# Neural-network predictions

Ca2SnSe3F2 in Pnma, #62, at 300 K / ML-DFT (r2SCAN) / coherence contribution to lattice thermal conductivity in percent 31
V7As3O24 in P1, #1 / ML-r2SCAN+U / Young's modulus 104 GPa
VZn2AlO6 in Pna21, #33 / ML-HSEsol / total magnetic moment per atom 0.00 μ_B/atom
VCo3 in Pca21, #29 / ML-DFT (r2SCAN) / interband part of Im ε(ω) at a photon energy of 5 eV 7.3
KDyTe2 in R-3m, #166 / ML-r2SCAN+rVV10 / in-plane (ab) electron effective mass 0.4 m_e
NbNi4Ru in F-43m, #216 / ML-DFT (r2SCAN) / interband part of Im ε(ω) at a photon energy of 2 eV 33
La2Si5Ag6O16 in P21/c, #14 / ML-DFT (r2SCAN) / mean phonon frequency 385 cm-1
YAl6Si18O2I30 in P1 / ML-r2SCAN shifted to the HSE06 gap / refractive index n (λ = 589 nm) 2.5